# Properties predicted by machine learning for possibly hypothetical materials (not calculations)

Calculations on the Va_S defect in LiInTeS in Cc, No. 9 (in the growth that favours it most) with ML-r2SCAN+rVV10 with HSE06 band edges (remark: further charges may be stable) yield an energy of defect formation with the Fermi level at the gap centre of 1.22 eV.
With ML-r²SCAN, we obtain for the (001) surface of NaAlH3BP2O10 in C2/c (from the bulk band edges) a VBM depth below vacuum of 7.97 eV.
With ML-r²SCAN, we obtain for amorphous Al40Hf38Zr17Si5 oxide (remark: a learned potential made the glass) a low-frequency dielectric constant of 14.8.
Calculations on monoclinic SrBiO3(011) covered by face-centered cubic Al(100) with ML-r2SCAN+rVV10 with HSE06 band edges (remark: this method failed a lab check) yield an n-type Schottky barrier height of -0.04 eV.
With ML-r²SCAN, we obtain for Mg3AlGaAg4 in C2/m, No. 12 a free-carrier plasma frequency of 6.20 eV.
Calculations on the (310) surface of Cr7N in I4/mmm with ML-r²SCAN yield a work function of 4.07 eV.
With ML-r2SCAN+rVV10, we obtain for cubic ZrN(100) on a monoclinic ZrO2(111) substrate (remark: this method failed a lab check) a work per unit area to separate the interface into two free surfaces of 1.53 J m-2.
Calculations on Li3TaO4 in Pmn2_1, No. 31 with ML-r²SCAN (remark: without LO-TO splitting) yield a highest phonon wavenumber at q = 0 (without LO–TO splitting) of 835 cm^-1.